Neural-network predictions for possibly hypothetical materials.

When the MoCeO4Br(001) surface (P-1) is calculated with ML-DFT (r2SCAN), the surface energy is 0.29 J/m^2. When glassy silicon zirconium boron oxide (Zr/(Si+Zr+B) = 0.25, B/(Si+Zr+B) = 0.12) is calculated with ML-DFT (r2SCAN) (remark: a learned potential made the glass), the total dielectric constant (electronic + ionic) is 6.24. We ran ML-DFT (r2SCAN) on barium zinc fluoride (I4_1/amd) (at a temperature of 300 K) and found that its isotopically pure lattice thermal conductivity is 1.69 W/(m·K). We ran ML-r2SCAN with HSE06 band edges on F on O's site in In2TiO5 (Pnma) (remark: further charges may be stable) and found that its trap level E_t − E_v (0/+) is 3.66 eV.